Estimated by a model fitted to DFT

| formula | theory | remark | ideal work of separation [J/m²] |
|---|---|---|---|
| Rh(111) in contact with HfGeO₄(112) | estimated r2SCAN+rVV10 | this method failed a lab check: a work of adhesion's change between two substrates | 2 |
| tetragonal FePt(101)/rhombohedral NaInSe₂(112̄0) interface | estimated r2SCAN+rVV10 | this method failed a lab check: work of separation | 1.41 |
| rhombohedral Ga₂O₃(011̄2)/rhombohedral NaHF₂(112̄0) interface | estimated r2SCAN+rVV10 | - | 0.94 |
| Pm-3m YPt3(111) on Fm-3m Ag(100) | estimated r2SCAN+rVV10 | - | 2.56 |
| trirutile ZnSb₂O₆(100)/orthorhombic BaCl₂(100) interface | estimated r2SCAN+rVV10 | - | 0.82 |
| A15 Nb₃Au(111)/C15 NdMg₂(111) interface | estimated r2SCAN+rVV10 | - | 2.85 |
| α-Pt₂Si(101)/tetragonal BaS₃(100) interface | estimated r2SCAN+rVV10 | this method failed a lab check: work of separation | 1.21 |
| In(101) in contact with TaN-terminated tungsten carbide-structured TaN(101̄1) | estimated r2SCAN+rVV10 | this method has passed no lab check, and failed one on pairs that react | 2.08 |
| I41md TaAs(001) on R-3m Cs2O(0001) | estimated r2SCAN+rVV10 | this method failed a lab check: work of separation | 0.48 |
| Fm-3m Cu(100) on R-3m NaErS2(0001) | estimated r2SCAN+rVV10 | this method failed a lab check: work of separation | 0.38 |
| Im-3m Nb(110) on P63mc InN(10-10) | estimated r2SCAN+rVV10 | this method failed a lab check: work of separation | 3.23 |
| MAX-phase V₂GaC(0001)/chalcopyrite-type CuPN₂(110) interface | estimated r2SCAN+rVV10 | this method failed a lab check: work of separation | 4.04 |
| rhombohedral Zr₃O(101̄1)/cubic MgS(100) interface | estimated r2SCAN+rVV10 | this method failed a lab check: work of separation | 1.22 |
| cubic Ba₃SnO(100)/cubic LaAlO₃(100) interface | estimated r2SCAN+rVV10 | this method failed a lab check: work of separation | 2.16 |
| trigonal ZrTe₂(0001)/rhombohedral CuInO₂(011̄2) interface | estimated r2SCAN+rVV10 | this method failed a lab check: work of separation | 0.51 |
| tetragonal BAsO₄(100)/SiC(100) [F4̄3m] interface | estimated r2SCAN+rVV10 | - | 2.18 |
| cubic TaN(100)/antiperovskite Ti₃InN(111) interface | estimated r2SCAN+rVV10 | - | 3.21 |
| hexagonal V₂AlC(0001)/trigonal GaAsO₄(0001) interface | estimated r2SCAN+rVV10 | this method failed a lab check: work of separation | 3.53 |
| Pnnm FeAs2(010) on P42/mnm MnO2(101) | estimated r2SCAN+rVV10 | - | 1.46 |
| P-3m1 CaMg2Bi2(0001) on Fm-3m NaBr(110) | estimated r2SCAN+rVV10 | - | 0.42 |
| P63/mmc TlInS2(0001) on P41212 SiO2(100) | estimated r2SCAN+rVV10 | - | 1.01 |
| Co(0001) in contact with Zr-terminated ZrB₂(0001) | estimated r2SCAN+rVV10 | this method has passed no lab check, and failed one on pairs that react | 4.81 |
| P63/mmc Cd(0001) on Fdd2 Y3Ge5(010) | estimated r2SCAN+rVV10 | - | 1.18 |
| cubic NiAl(111)/α-Ti₂Se(100) interface | estimated r2SCAN+rVV10 | - | 3.35 |